Output of a DFT surrogate for materials that may not exist:

| Formula | Method | Gibbs free energy of grain boundary segregation [eV] |
|---|---|---|
| Sn in Rh at 450 K | ML-DFT (r2SCAN) | -0.56 |
| Ni alloyed with Tc (T = 800 K) | ML-DFT (r2SCAN) | -0.22 |
| Rh alloyed with Al (T = 650 K) | ML-DFT (r2SCAN) | -0.17 |
| Al alloyed with Pt (T = 550 K) | ML-DFT (r2SCAN) | -0.57 |
| K in Pt at 450 K | ML-DFT (r2SCAN) | -1.35 |
| Cu alloyed with Mn (T = 700 K) | ML-DFT (r2SCAN) | -0.23 |
| Ag alloyed with Tl (T = 450 K) | ML-DFT (r2SCAN) | -0.27 |
| Ir alloyed with H (T = 400 K) | ML-DFT (r2SCAN) | -0.62 |